Estimated by a model fitted to DFT

crystal	functional	remark	ideal work of separation [J m⁻²]
InAs(110) with a Mo5Si3(101) overlayer	ML-estimated r²SCAN+rVV10	this method failed a lab check: work of separation	2.2
As2Te3(201) with a TbZn(100) overlayer	ML-estimated r²SCAN+rVV10	this method failed a lab check: work of separation	2.8
Pm-3m CsPbF3(110) on P21/c Ba3P14(010)	ML-estimated r²SCAN+rVV10	-	0.6
NiAl(110) with a Co2Al9(001) overlayer	ML-estimated r²SCAN+rVV10	-	3
Im-3m Na(110) on P4/nmm BaHfN2(001)	ML-estimated r²SCAN+rVV10	this method failed a lab check: work of separation	0.4
NaMgF3(001) with a SiC(110) (F-43m) overlayer	ML-estimated r²SCAN+rVV10	-	2.1
LuNiSb(100) with a ThRh3(100) overlayer	ML-estimated r²SCAN+rVV10	this method failed a lab check: work of separation	3.6
BeSe(100) with a ScAlN2(010) [wurtzite (10-10)] overlayer	ML-estimated r²SCAN+rVV10	-	2.4
Pm-3m RuAl(110) on P63/mmc SrAgP(10-10)	ML-estimated r²SCAN+rVV10	this method failed a lab check: work of separation	1.7
YPt3(100) with a HfTe2(0001) overlayer	ML-estimated r²SCAN+rVV10	-	1.4
Nb4AlC3(0001) with a ThN(100) overlayer	ML-estimated r²SCAN+rVV10	-	2.4
Fm-3m PtIn2(110) on I-42d CuInTe2(110)	ML-estimated r²SCAN+rVV10	this method failed a lab check: work of separation	1.1
P-3m1 Ti2O(0001) on Pm-3m FeNi3(111)	ML-estimated r²SCAN+rVV10	-	5.6
RbCl(100) with a TiC(100) overlayer	ML-estimated r²SCAN+rVV10	this method failed a lab check: work of separation	0.2
Li3PO4(110)/Ga(010) interface	ML-estimated r²SCAN+rVV10	this method failed a lab check: a work of adhesion's change between two substrates	0.4
Pm-3m MgAu(111) on Fm-3m Li3Sb(111)	ML-estimated r²SCAN+rVV10	this method failed a lab check: work of separation	1.4
Fm-3m HoN(100) on Cmc21 Cs2S3(010)	ML-estimated r²SCAN+rVV10	-	0.4
Ti2O3(11-20) with an As(0001) overlayer	ML-estimated r²SCAN+rVV10	-	0.5
I4/mmm ZrH2(101) on P6/mmm YGa2(10-11)	ML-estimated r²SCAN+rVV10	-	2
Pm(0001) with a LaZn(100) overlayer	ML-estimated r²SCAN+rVV10	-	2.2
AlF3(01-12) with a Zn(10-10) overlayer	ML-estimated r²SCAN+rVV10	this method failed a lab check: work of separation	0.4
Im-3m Cr(100) on P3121 BaZnO2(10-10)	ML-estimated r²SCAN+rVV10	this method failed a lab check: work of separation	2.3
InI(001) with a Cu3Al(100) overlayer	ML-estimated r²SCAN+rVV10	this method failed a lab check: work of separation	0.7
Si-ended Mo5Si3(110)/AgMg(110) interface	ML-estimated r²SCAN+rVV10	this method has passed no lab check, and failed one on pairs that react	2
NdRhO3(100) with a PrPt2(110) overlayer	ML-estimated r²SCAN+rVV10	this method failed a lab check: work of separation	3.5
PdSi(101) with a Fe(111) overlayer	ML-estimated r²SCAN+rVV10	-	4
Pm-3m ScPt(111) on F-43m GaAs(111)A	ML-estimated r²SCAN+rVV10	this method failed a lab check: work of separation	2.3
fcc Co(111) with a PdGa(100) overlayer	ML-estimated r²SCAN+rVV10	-	3.2
Cd(0001) with a CuAl(10-1) overlayer	ML-estimated r²SCAN+rVV10	-	1.6
Tb(10-11) with a Nb2AlC(0001) overlayer	ML-estimated r²SCAN+rVV10	-	3
Ba2OTe(001) with a TiRu(110) overlayer	ML-estimated r²SCAN+rVV10	this method failed a lab check: work of separation	1
YSi(001) with a Hf3Ge2(111) overlayer	ML-estimated r²SCAN+rVV10	-	2.6